These calculated values have been blurred a little, so none is exact

With approximate HSE06, we obtain for F on O's site next to Hf on Al's site in alpha-Al2O3 in R-3c an E$_{bind}$ for neutral defects (energy released on pairing) of 1.81 eV.
With approximate HSE06, we obtain for the ($\mathrm{Mn_{Ga}}$–$\mathrm{F_{i}}$) defect complex in GaN (gallium(III) nitride) (remark: Mn_Ga–F_i can rearrange into a lower defect; F_i can rearrange into a lower defect) an E$_{bind}$ for Fermi level at the valence band maximum (energy released on pairing) of -0.38 eV.
Calculations on the ($\mathrm{Al_{Hf}}$–$\mathrm{Sr_{Hf}}$) defect complex in ferroelectric orthorhombic hafnium dioxide with approximate HSE06 (remark: the host may rearrange around Al_Hf–Sr_Hf(0)) yield an E$_{bind}$ for neutral defects (energy released on pairing) of 1.81 eV.